Estimates, from a fitted model

# ML-estimated band-gap energy [eV]; ML-estimated shear modulus μ [GPa]; ML-estimated enthalpy of formation from the elements [eV/atom]; ML-estimated bulk modulus [GPa]
Ge0.7268Si0.2422Ga0.026Mo0.005O2 (P42/mnm) = 5.1 150 -2.25 256
Nb$_2$Si$_{0.8}$Ge$_{0.2}$Te$_4$ = 0.29 32 -0.57 52
Ni$_{0.27}$Zn$_{0.73}$Fe$_2$O$_4$ = 2.0 64 -1.71 182
BiSeBr0.77I0.23 = 1.4 12 -0.48 24.7
Al$_2$GePbSe$_6$ = 2.0 16 -0.71 31.7
Lu$_{0.19}$Pr$_{0.81}$VO$_4$ = 3.3 44 -3.14 115
Bi$_3$NbO$_7$ = 2.7 45 -1.79 75
Cs$_{0.8}$Rb$_{0.2}$GeI$_3$ = 1.6 6.9 -0.93 13.3
KSi$_3$As$_3$ = 1.7 16 -0.34 25.8
Ba$_8$Ge$_4$S$_{15}$ = 3.2 16 -1.71 36.6
NaLa2Ag3Te5 = 1.2 17 -1.03 40.2
CsHgFeSe3 = 1.2 10 -0.69 20.4
Si$_{0.99}$Ge$_{0.01}$C = 2.8 190 -0.36 222
EuSbO$_4$ = 3.7 66 -2.57 152
Gd1.98La0.02Tc2O7 = 1.4 80 -2.73 177
Pb0.8Ca0.2Se = 0.65 27 -0.81 53